Compound	Space group	Method	Result
Ge2MgNa2S6	#12	ML-r2SCAN	ε∞ (r2SCAN) 4.66
LaO6SbW	#29	ML-r²SCANh	electronic part of the relative permittivity (εel) 4.21
GaO5PaSr	#2	ML-r2SCAN	ε∞ (r2SCAN) 3.73
BaPr2Si3O10	Cmcm	ML-HSE06	electronic part of the relative permittivity (εel) 2.98
B2MnO4	#122	ML-HSE06, on the structure from r²SCAN+U	electronic part of the relative permittivity (εel) 3.11
CaY4MgS4O4	C2/c	ML-r²SCANh	electronic part of the relative permittivity (εel) 4.72
Cu3NbNdO4Se3V	#2	ML-HSE06	electronic part of the relative permittivity (εel) 7.79
Mg2FeO3	P63/m	ML-HSE06	electronic part of the relative permittivity (εel) 3.62
C2Fe2O11Sc6Y2	#9	ML-r2SCAN	electronic part of the relative permittivity (εel) 6.56
K5SnP3	P21/c	ML-r²SCAN and r²SCAN+rVV10	electronic part of the relative permittivity (εel) 5.66
Al2MgN4Si	#121	ML-HSE06	electronic part of the relative permittivity (εel) 4.14
MgNiO7P2	#14	ML-HSE06	electronic part of the relative permittivity (εel) 2.77